MgNb2O6 (space group Pbcn), Cl on O's site | ML-HSE06 (remark: further charges may be stable) | (+1/0) donor level above the valence band 3.90 eV
BaF2 (space group Fm-3m), Cs(Ba) defect | ML-r2SCAN with HSE06 band edges (remark: further charges may be stable) | (+1/0) donor level above the valence band 1.38 eV
CuSi2P3 (space group Cc), Ba(Cu) defect | ML-r2SCAN with HSE06 band edges (remark: further charges may be stable) | (+1/0) donor level above the valence band 0.94 eV
GeSiS4 (space group I-4), Ge(Si) defect | ML-r2SCAN with HSE06 band edges (remark: further charges may be stable) | (+1/0) donor level above the valence band 0.14 eV
AgBiTe2 (space group I-42d), Te(Bi) defect | ML-r2SCAN with HSE06 band edges (remark: further charges may be stable) | (+1/0) donor level above the valence band 0.37 eV
KTlGeTe5 (space group I4/mcm), Ge(K) defect | ML-HSE06 (remark: further charges may be stable) | (+1/0) donor level above the valence band 0.33 eV
Hf2N2Se (space group P6_3/mmc), O(N) defect | ML-HSE06 (remark: further charges may be stable) | (+1/0) donor level above the valence band 1.44 eV
Sr3Al3Ge2SbO14 (space group P321), Mo(Sb) defect | ML-HSE06 (remark: further charges may be stable) | (+1/0) donor level above the valence band 3.41 eV
NaVO2F2 (space group P2_1), Mg(Na) defect | ML-HSE06 (remark: further charges may be stable) | (+1/0) donor level above the valence band 2.58 eV
Ba2CaO3 (space group Pnma), Tb on Ca's site | ML-r2SCAN with HSE06 band edges (remark: further charges may be stable; 4f levels left out) | (+1/0) donor level above the valence band 4.00 eV
Ba2ZrTiO6 (space group Fm-3m), La(Ba) defect | ML-HSE06 (remark: further charges may be stable) | (+1/0) donor level above the valence band 3.73 eV
BaAu2As4 (space group Fddd), V(As) defect | ML-r2SCAN with HSE06 band edges (remark: further charges may be stable) | (+1/0) donor level above the valence band 0.23 eV
SrTiN2 (space group P4/nmm), Pr on Sr's site | ML-r2SCAN with HSE06 band edges (remark: further charges may be stable; 4f levels left out) | (+1/0) donor level above the valence band 1.99 eV
CaGe(PO4)2 (space group C2/m), O(i) defect | ML-DD-RSH-CAM (remark: further charges may be stable) | (+1/0) donor level above the valence band 3.23 eV
Sc2Si3O9 (space group P-1), H(i) defect | ML-HSE06 (remark: further charges may be stable) | (+1/0) donor level above the valence band 4.56 eV
Sr5Ga6O14 (space group P2_1/c), Si(Ga) defect | ML-HSE06 (remark: further charges may be stable) | (+1/0) donor level above the valence band 4.79 eV
HfO2 (space group Pca21), C on O's site | ML-HSE06 (remark: further charges may be stable) | (+1/0) donor level above the valence band 2.91 eV
Ca6Bi2AsP (space group P2_1/c), W(As) defect | ML-r2SCAN+rVV10 with HSE06 band edges (remark: further charges may be stable) | (+1/0) donor level above the valence band 0.40 eV
ScN (space group P6_3mc), Cu(Sc) defect | ML-r2SCAN with HSE06 band edges (remark: further charges may be stable) | (+1/0) donor level above the valence band 0.55 eV
La2O2(CO3) (space group Ama2), O(i) defect | ML-r2SCAN with HSE06 band edges (remark: further charges may be stable) | (+1/0) donor level above the valence band 0.75 eV
ZnS (space group F-43m), N(S) defect | ML-HSE06 (remark: further charges may be stable) | (+1/0) donor level above the valence band 0.19 eV
Cd4SeS3 (space group R3m), Cl(S) defect | ML-HSE06 (remark: further charges may be stable) | (+1/0) donor level above the valence band 1.72 eV
CaFe2O4-type SrIn2O4, Cl(O) defect | ML-HSE06 (remark: further charges may be stable) | (+1/0) donor level above the valence band 3.49 eV
W2MoSe6 (space group P-6m2), O(i) defect | ML-DD-RSH-CAM (remark: further charges may be stable) | (+1/0) donor level above the valence band 0.08 eV
Sr2Ti3O8 (space group C2/m), Nb on Ti's site | ML-HSE06 (remark: further charges may be stable) | (+1/0) donor level above the valence band 3.74 eV
Ba2BiSbS5 (space group Cmc21), S on Bi's site | ML-r2SCAN+rVV10 with HSE06 band edges (remark: further charges may be stable) | (+1/0) donor level above the valence band 0.32 eV
PbNiO3 (space group P-1), Pb(i) defect | ML-r2SCAN with HSE06 band edges (remark: further charges may be stable) | (+1/0) donor level above the valence band 1.22 eV
Cu2CdSiTe2S2 (space group Fmm2), Bi(Si) defect | ML-r2SCAN with HSE06 band edges (remark: further charges may be stable) | (+1/0) donor level above the valence band 0.46 eV
Ba3Si2As4 (space group C2/c), Sb(As) defect | ML-r2SCAN+rVV10 with HSE06 band edges (remark: further charges may be stable) | (+1/0) donor level above the valence band 0.15 eV
Ba2GaNbO6 (space group Fm-3m), N on O's site | ML-DD-RSH-CAM (remark: further charges may be stable) | (+1/0) donor level above the valence band 2.09 eV
Li2Mo(IO3)6 (space group P3), Mo(i) defect | ML-HSE06 (remark: further charges may be stable) | (+1/0) donor level above the valence band 2.72 eV
Na2ZnGeO4 (space group Pc), Cl(O) defect | ML-r2SCAN with HSE06 band edges (remark: further charges may be stable) | (+1/0) donor level above the valence band 3.83 eV